1. a-GaGeAsS (atomic ratio Ga:Ge:As:S = 12:3:8:77): ML-r2SCAN+D3 (remark: a learned potential made the glass) energy of formation (E_form) -0.17 eV atom⁻¹
2. amorphous Al51Si36La13 oxide: ML-DFT (r2SCAN) (remark: a learned potential made the glass) energy of formation (E_form) -3.14 eV atom⁻¹
3. a-SiAsSe (atomic ratio Si:As:Se = 28:37:35): ML-r2SCAN+D3 (remark: a learned potential made the glass) energy of formation (E_form) -0.14 eV atom⁻¹
4. a-GeSi (atomic ratio Ge:Si = 38:62): ML-r2SCAN+D3 (remark: a learned potential made the glass) energy of formation (E_form) -0.40 eV atom⁻¹